Estimated by a model fitted to DFT

{"formula": "P63/mmc Co(0001) on P6/mmm HfB2(11-20)", "xc": "surrogate r²SCAN+rVV10", "work of separation (WoS) [J/m2]": 4.2}
{"formula": "PtCoO2 (0001)/Mo2B (101) interface", "xc": "surrogate r²SCAN+rVV10", "work of separation (WoS) [J/m2]": 6}
{"formula": "ZrRu (100)/MgI2 (0001) interface", "xc": "surrogate r²SCAN+rVV10", "remark": "this method failed a lab check: work of separation", "work of separation (WoS) [J/m2]": 0.9}
{"formula": "Cu (100)/LiC (011) interface", "xc": "surrogate r²SCAN+rVV10", "remark": "this method failed a lab check: work of separation", "work of separation (WoS) [J/m2]": 1.3}
{"formula": "β-Co (110)/In (001) interface", "xc": "surrogate r²SCAN+rVV10", "work of separation (WoS) [J/m2]": 2.6}
{"formula": "GaP (110)/Mg2Ge (110) interface", "xc": "surrogate r²SCAN+rVV10", "work of separation (WoS) [J/m2]": 1.1}
{"formula": "HfB2 (0001)/PdCoO2 (01-12) interface", "xc": "surrogate r²SCAN+rVV10", "work of separation (WoS) [J/m2]": 4.4}
{"formula": "HfSi (210)/Nb5N6 (10-10) interface", "xc": "surrogate r²SCAN+rVV10", "work of separation (WoS) [J/m2]": 3.3}
{"formula": "MnPt (101)/YSi (010) interface", "xc": "surrogate r²SCAN+rVV10", "work of separation (WoS) [J/m2]": 2.4}
{"formula": "zircon-type ZrSiO4 (101)/NiAl (110) interface", "xc": "surrogate r²SCAN+rVV10", "remark": "this method failed a lab check: a work of adhesion's change between two substrates", "interfacial cleavage energy [J/m2]": 1.1}
{"formula": "Pd (110)/NbGa3 (101) interface", "xc": "surrogate r²SCAN+rVV10", "work of separation (WoS) [J/m2]": 4.3}
{"formula": "TiSi2 (010) [Fddd]/Na3P (0001) interface", "xc": "surrogate r²SCAN+rVV10", "remark": "this method failed a lab check: work of separation", "work of separation (WoS) [J/m2]": 1.3}
{"formula": "NbP (001)/Ni3N (0001) interface", "xc": "surrogate r²SCAN+rVV10", "work of separation (WoS) [J/m2]": 4.8}
{"formula": "Cu (100)/MnTe (10-10) interface", "xc": "surrogate r²SCAN+rVV10", "remark": "this method failed a lab check: work of separation", "work of separation (WoS) [J/m2]": 1.2}
{"formula": "6H SiC (0001)B/Mg3Nb6O11 (0001) interface", "xc": "surrogate r²SCAN+rVV10", "work of separation (WoS) [J/m2]": 2.5}
{"formula": "PtTe (0001)/HfW2 (111) interface", "xc": "surrogate r²SCAN+rVV10", "work of separation (WoS) [J/m2]": 2.7}